Ru$_{3}$Te$_{4}$ has an ML-estimated electrical resistivity of approximately 211 μΩ cm.
The ML-estimated E_g of Rb$_{4}$GeSe$_{4}$ takes the value 2.37 eV.
Nb$_{2}$S$_{6}$Pd; ML-estimated thermal conductivity κ; 14 W/(m K)
Answer: the room-temperature ML-estimated band gap E_g of FBr is 2.31 eV.
MnAsIr -> ML-estimated bulk modulus: 156 GPa
NaCaMg$_{1.25}$Zn$_{0.75}$F$_{7}$'s room-temperature ML-estimated volume per atom is 12.54 Å³.
It is well established that the ML-estimated modulus of elasticity of CdGeN$_{2}$ is 200 GPa.
The room-temperature ML-estimated bandgap of K2PbBr4 comes to 3.82 electron volts.
Cs$_{4}$Gd$_{3}$B$_{3}$W$_{5}$O$_{26}$ (ML-estimated total thermal conductivity: 2.28 W/mK)
Summary
Fe$_{0.2}$S$_{0.8}$Sb$_{2}$
ML-estimated Debye temperature: 249 K
Ca$_{3}$FeH$_{14}$Br$_{6}$O$_{8}$ is associated with an ML-estimated enthalpy of formation of -1.4 eV per atom.
Subject: Rb$_{3}$AlAs$_{2}$ ML-estimated Debye temperature
Hi, the value is 173 kelvins.